# ML estimates for known or invented materials (not first-principles results)

Formula	Theory	Remark	Estimated E_g (Tauc) [eV]
amorphous Al72Nb25Mo3 oxide	ML-r²SCAN with HSE06's shift	a learned potential made the glass; this method failed a lab check	4.3
amorphous TaGeOx (Ta:Ge = 66:34)	ML-r²SCAN with HSE06's shift	a learned potential made the glass; this method failed a lab check	4.9